Surrogate-model predictions

ML-predicted r2SCAN run on SiGe, ordered as zinc blende (the real alloy is random), Sn on interstitial sites in charge state +1 finished: kinetic barrier to long-range diffusion = 1.37 eV
ML-r2SCAN run on Si (Fd-3m), Si-site Sc with an adjacent Si vacancy, q = -1, diamond-cubic finished: migration barrier = 2.1 eV
ML-predicted HSE06 run on Al2O3 (C2/m), mobile interstitial Fe with charge 0, θ-phase finished: migration barrier = 0.18 eV
ML-estimated HSE06 run on anatase TiO2, diffusing Ta interstitials [+2] finished: activation energy for migration = 1.62 eV